Estimated by a model fitted to DFT

According to ML-predicted r2SCAN+rVV10, the LaH2(111)/HfTe2(0001) interface has an ideal work of separation (W_sep) of 1.53 J/m².
According to ML-predicted r2SCAN+rVV10, the CuAu(001)/TiGa3(112) interface has an ideal work of separation (W_sep) of 2.95 J/m².
According to ML-predicted r2SCAN+rVV10, the TiSi2(001) [Cmcm]/Sr(10-11) interface has an ideal work of separation (W_sep) of 1.52 J/m².
According to ML-predicted r2SCAN+rVV10, P4/mmm CuAu(110) on Fddd RuGa2(001) (remark: this method failed a lab check: work of separation) has an ideal work of separation (W_sep) of 2.92 J/m².
At the ML-predicted r2SCAN+rVV10 level, the Cs2ZrCl6(111)/Ge4As2Te7(0001) interface shows an ideal work of separation (W_sep) of 0.23 J/m².
According to ML-predicted r2SCAN+rVV10, Fm-3m ScB12(110) on Pbcn MgTe2O5(001) (remark: this method failed a lab check: work of separation) has an ideal work of separation (W_sep) of 1.49 J/m².
At the ML-predicted r2SCAN+rVV10 level, the BaNiF6(10-10)/hexagonal CdSe(10-10) interface shows an ideal work of separation (W_sep) of 0.58 J/m².
At the ML-predicted r2SCAN+rVV10 level, the Ag(110)/TaN(11-20) [P-62m] interface shows an ideal work of separation (W_sep) of 1.38 J/m².
At the ML-predicted r2SCAN+rVV10 level, the InGaAs2(100) [zincblende (110)]/RbSmS2(0001) interface shows an ideal work of separation (W_sep) of 0.21 J/m².
According to ML-predicted r2SCAN+rVV10, the ScSi(001)/VIr3(100) interface has an ideal work of separation (W_sep) of 4.43 J/m².
According to ML-predicted r2SCAN+rVV10, Pmmn Ag3Sn(100) on P6/mmm AlB2(0001) has an ideal work of separation (W_sep) of 2.03 J/m².
According to ML-predicted r2SCAN+rVV10, the FeNi3(111)/SrHg(111) interface has an ideal work of separation (W_sep) of 2.23 J/m².